Estimated by a model fitted to DFT

- Pm-3m Pd3Sn (110) on Pm-3m Ca3SnO (110): ML-estimated r²SCAN+rVV10 (remark: this method failed a lab check: work of separation) work per unit area to separate the interface into two free surfaces 2.2 J/m^2
- Fm-3m Pt(111) on Ama2 Sr2SnS4(010): ML-estimated r²SCAN+rVV10 (remark: this method failed a lab check: work of separation) work per unit area to separate the interface into two free surfaces 1.12 J/m^2
- Fm-3m Ir2P (100) on I41/amd NbBO4 (110): ML-estimated r²SCAN+rVV10 (remark: this method failed a lab check: work of separation) work per unit area to separate the interface into two free surfaces 1.66 J/m^2
- R-3m Ba3As2O8 (01-12) on F-43m ZnSe (110): ML-estimated r²SCAN+rVV10 work per unit area to separate the interface into two free surfaces 0.87 J/m^2
- Fm-3m LaSb (100) on P42/mnm MnF2 (100): ML-estimated r²SCAN+rVV10 (remark: this method failed a lab check: work of separation) work per unit area to separate the interface into two free surfaces 0.86 J/m^2
- Im-3m Ra(110) on P42/mnm RuO2(110): ML-estimated r²SCAN+rVV10 work per unit area to separate the interface into two free surfaces 2.87 J/m^2
- Rh (001)/Pd2Si (0001) interface: ML-estimated r²SCAN+rVV10 (remark: this method has passed no lab check, and failed one on pairs that react) reversible work per unit area to separate the interface into two free surfaces 3.73 J/m^2
- Pmmn RuB2 (001) on R-3c GaF3 (10-14): ML-estimated r²SCAN+rVV10 (remark: this method failed a lab check: work of separation) work per unit area to separate the interface into two free surfaces 1.15 J/m^2
- CoAl (110)/MoSi-terminated Mo3Si (001) interface: ML-estimated r²SCAN+rVV10 (remark: this method has passed no lab check, and failed one on pairs that react) reversible work per unit area to separate the interface into two free surfaces 4.06 J/m^2
- P63/mmc ZrNi3 (0001) on Cmc21 Al4CO4 (110): ML-estimated r²SCAN+rVV10 (remark: this method failed a lab check: work of separation) work per unit area to separate the interface into two free surfaces 1.64 J/m^2
- Im-3m Cr (111) on R-3m Bi2Se3 (0001): ML-estimated r²SCAN+rVV10 (remark: this method failed a lab check: work of separation) work per unit area to separate the interface into two free surfaces 2.26 J/m^2
- Ag (001)/N-terminated MoN (11−20) interface: ML-estimated r²SCAN+rVV10 (remark: this method has passed no lab check, and failed one on pairs that react) reversible work per unit area to separate the interface into two free surfaces 1.15 J/m^2
- P63/mmc Ti3Al (10-10) on R-3m RbLaS2 (0001): ML-estimated r²SCAN+rVV10 (remark: this method failed a lab check: work of separation) work per unit area to separate the interface into two free surfaces 0.31 J/m^2
- Ce(111) on CoSi2(110) (fluorite structure): ML-estimated r²SCAN+rVV10 (remark: this method has passed no lab check, and failed one on pairs that react) reversible work per unit area to separate the interface into two free surfaces 3.51 J/m^2
- I4/mmm Mn2Au (001) on I4122 CdAs2 (110): ML-estimated r²SCAN+rVV10 (remark: this method failed a lab check: work of separation) work per unit area to separate the interface into two free surfaces 2.23 J/m^2
- Pm-3m HoTl(111) on P-3m1 TiSe2(0001): ML-estimated r²SCAN+rVV10 work per unit area to separate the interface into two free surfaces 1.69 J/m^2